Estimated by a model fitted to DFT

Sb(0001) on Ti-ended TiB2(0001) (aluminium diboride structure) | ML-predicted r²SCAN+rVV10 (remark: this method has passed no lab check, and failed one on pairs that react) | interface separation energy: 2.48 J/m^2
Au (111) deposited on WB (110) | ML-predicted r²SCAN+rVV10 (remark: this method has passed no lab check, and failed one on pairs that react) | interface separation energy: 2.45 J/m^2
TaN (10$\bar{1}$0) [P$\bar{6}$2m] covered by CrO$_2$ (101) | ML-predicted r²SCAN+rVV10 | work of separation per unit area: 3.81 J/m^2
ThSe (100) covered by TaB (001) | ML-predicted r²SCAN+rVV10 | work of separation per unit area: 2.83 J/m^2
CsPbF$_3$ (110) covered by ScAlN$_2$ (110) [wurtzite (10-10)] | ML-predicted r²SCAN+rVV10 | work of separation per unit area: 1.12 J/m^2
DyH$_2$ (111) covered by ScPt$_3$ (111) | ML-predicted r²SCAN+rVV10 | work of separation per unit area: 2.89 J/m^2
hexagonal Nb3Te4(10-10)/tetragonal Cu2ZnGeS4(110) | ML-predicted r²SCAN+rVV10 (remark: this method failed a lab check: work of separation) | work of separation per unit area: 0.92 J/m^2
PtGe$_2$ (010) covered by Cu (100) | ML-predicted r²SCAN+rVV10 | work of separation per unit area: 2.67 J/m^2
TaRuSb (110) covered by SrO (100) | ML-predicted r²SCAN+rVV10 | work of separation per unit area: 1.25 J/m^2
Pnma Ni2Ge(001) on Fm-3m NaCl(100) | ML-predicted r²SCAN+rVV10 (remark: this method failed a lab check: work of separation) | work of separation per unit area: 0.8 J/m^2
CeO$_2$ (110) covered by PdS (110) | ML-predicted r²SCAN+rVV10 | work of separation per unit area: 0.79 J/m^2
PbTi$_3$O$_7$ (100) covered by fcc Co (111) | ML-predicted r²SCAN+rVV10 (remark: this method failed a lab check: work of separation) | work of separation per unit area: 0.83 J/m^2
hexagonal CdS (0001)B covered by Ti$_2$GaN (0001) | ML-predicted r²SCAN+rVV10 (remark: this method failed a lab check: work of separation) | work of separation per unit area: 3.78 J/m^2
Sb(0001) on LaInO3(010) (orthorhombic perovskite structure) | ML-predicted r²SCAN+rVV10 (remark: this method failed a lab check: a work of adhesion's change between two substrates) | interface separation energy: 1.16 J/m^2
FeP$_2$ (101) covered by ZnAl$_2$Se$_4$ (001) | ML-predicted r²SCAN+rVV10 | work of separation per unit area: 1.18 J/m^2
PtTe (0001) covered by Ti$_6$O (10$\bar{1}$0) | ML-predicted r²SCAN+rVV10 | work of separation per unit area: 2.64 J/m^2